A machine-learned model estimated all of the following values to approximate the stated functional; they are not calculations or measurements. Some random noise has been added.

Applied to the nearest-neighbour pair of O at an interstitial site and Co substituting for Ge in SiGe (F-43m), surrogate HSE06 gives the binding energy (neutral pair relative to its separate neutral parts, positive if bound) as 0.1 eV.
Going by surrogate HSE06, the pair binding energy (neutral charge states, negative if unbound) for a single Cu interstitial adjacent to Pd at a site normally held by Ge in SiGe, ordered as zinc blende (the real alloy is random) should be 1.59 eV.
Question: For substitutional Ta in the first coordination shell of substitutional B in Si, what is the neutral-pair binding energy (positive when the pair is more stable than its separate neutral parts) in surrogate HSE06? Answer: 2.22 eV.
Based on surrogate HSE06, the capture energy (drop in energy on adding one neutral interstitial to the neutral cluster) for an interstitial Au atom bound to the vacancy-centred Al3V cluster in silicon is estimated at 4.42 eV.
Modelling a cluster of one In substituted next to a vacancy in Ge with interstitial F attached with surrogate HSE06, one finds that the capture energy (drop in energy on adding one neutral interstitial to the neutral cluster) is 1.8 eV.
If surrogate HSE06 is used for interstitial Ti added to the vacancy-centred PV cluster in silicon, the resulting trap binding energy (last interstitial only, all species neutral, positive if trapped) is 3.1 eV.
With the surrogate HSE06 functional, the interstitial-to-cluster binding energy for the complex formed when one Al atom in an interstitial position joins the dopant-decorated vacancy Mg2V in Si (Fd-3m) (remark: all defects neutral) works out to about 3.7 eV.
[surrogate HSE06] The pair dissociation energy (energy needed to split the neutral pair into isolated neutral defects) for SiGe, ordered as zinc blende (the real alloy is random) containing a single Ru interstitial and the Zn_Ge substitutional defect as nearest neighbours is 1.32 eV.
Surrogate HSE06 | silicon containing a single Ru interstitial attached to the vacancy-dopant cluster Sb2V | interstitial detachment energy (cost of moving the added interstitial far from the cluster, all species neutral) | about 2.8 eV
What does surrogate HSE06 give for the binding energy of SiGe (F-43m) containing Cu at a site normally held by Si and Cd substituting for Si as nearest neighbours (remark: all defects neutral)? 0.6 eV.
Estimated incremental binding energy (separate cluster and interstitial minus the combined complex, all neutral) for the dopant-decorated vacancy As2V in germanium with the Co interstitial attached (surrogate HSE06): about 3.2 eV.
The surrogate HSE06 binding energy (neutral pair relative to its separate neutral parts, positive if bound) for a complex of a substitutional O atom and Ag on the Si sublattice at nearest-neighbour separation in silicon is 2.38 eV.
In this work, the sequential binding energy (energy with which the preformed neutral cluster holds one further neutral interstitial) for the Zn interstitial trapped by a vacancy whose nearest neighbours include three Te in silicon at the surrogate HSE06 level is about 2.4 eV.
The predicted pair binding energy (neutral charge states, negative if unbound) for W on the Ge sublattice immediately neighbouring the Ru-on-Si substitution in SiGe (F-43m), using surrogate HSE06, is 1.7 eV.
Applied to a single Cr interstitial added to a cluster of one Mg substituted next to a vacancy in germanium, surrogate HSE06 gives the capture energy (drop in energy on adding one neutral interstitial to the neutral cluster) as 2.1 eV.
In the surrogate HSE06 description of Ta at a site normally held by Si as a nearest neighbour of Re at a site normally held by Ge in SiGe (F-43m), the binding energy (neutral pair relative to its separate neutral parts, positive if bound) is 2.36 eV.
Within surrogate HSE06, the attachment energy (one extra neutral interstitial joining a neutral cluster, positive if bound) for a single O interstitial trapped by a cluster of three S substituted next to a vacancy in silicon comes to 0.9 eV.
Checked the surrogate HSE06 binding energy (drop in energy from two distant neutral defects to one neutral pair) for Pd on a host lattice site and Mg on a host lattice site side by side in germanium and got 1.3 eV.
